Estimates, from a fitted model

For each compound: ML-estimated band gap [eV]; ML-estimated formation enthalpy [eV/atom]
Ga2Si3S9, 3.46, -0.87
Li₃CaMnC₃, 1.20, -0.16
Yb₄TiS₄O₄, 1.46, -2.84
K2Er3Cr9S19, 1.09, -1.30
Ca₃Se₃KO₈, 4.75, -2.11
ZnHg₇S₈ (P6₃mc), 1.12, -0.33
Ba₃SmTmFe₂O₉, 2.16, -2.96
Ca₀.₂₄DyAl₂.₇₆B₄O₁₂, 7.08, -3.18